However they are worded, all statements below give machine-learned estimates of the named method's results, not calculations or measurements. Some random noise has been added.

The total binding energy for a vacancy decorated with one Al and one Be on adjacent substitutional sites in Si (remark: all defects neutral), according to ML-estimated HSE06, is about 3.0 eV.
For the first-neighbour pair formed by Cd on the Ge sublattice and an extra Na atom between lattice sites in germanium, the pairing energy (isolated neutral defects minus neutral pair, positive if bound) expected from ML-estimated HSE06 is 1.7 eV.
ML-estimated HSE06 defect binding energy (pair and separate parts all uncharged, positive means bound) for Cr occupying one Ti site next to one Te atom in place of a host O atom in anatase TiO2: 1.9 eV.
The ML-estimated r2SCAN data give the relaxed separation work for a layer of Rh(001) on a substrate of Al2O3(0001) (corundum structure) with 10.2 atoms/nm² of B sandwiched between them (remark: not checked against measurements) as 1.1 J/m2.
[ML-estimated r2SCAN] The interfacial segregation energy (energy at the preferred interface site, taking the semiconductor interior as zero) for a single Pd interstitial at the interface of ScPd2Ga on Ge(001) (remark: an idealized interface) is -2.3 eV.
Estimated pair stabilization energy (energy saved by combining two neutral defects into a neutral complex) for one Li atom in an interstitial position adjacent to an interstitial B atom in bixbyite In2O3 (ML-estimated HSE06): -0.5 eV.
Turning to Si2N2O (Cmc21) containing one vanadium atom in an interstitial position and an interstitial Nb atom as nearest neighbours, the ML-estimated HSE06 binding energy (cost of moving the two defects far apart, all species neutral) amounts to 2.4 eV.
For the binding energy (energy released when two neutral defects form a neutral pair) of a complex of Zr occupying one Si site and Mn at a site normally held by Si at nearest-neighbour separation in SiGe (F-43m), ML-estimated HSE06 yields about 0.81 eV.
ML-estimated r2SCAN puts the segregation energy (best interface site versus semiconductor bulk, negative values favour pile-up) for substitutional Al on the Si site at the plane of contact between Ca2N and Si(111) (remark: an idealized interface) at -0.8 eV.
The short answer is that the ML-estimated HSE06 association energy (energy released on pairing, with all species neutral) for SiGe, ordered as zinc blende (the real alloy is random) with the Sc-on-Si substitution sitting right next to an interstitial Ag atom is 1.7 eV.
System: a single N interstitial at an interface site in the Ba (bcc)/Si(001) stack (remark: an idealized interface); functional: ML-estimated r2SCAN; interfacial segregation energy: about -2.69 eV.
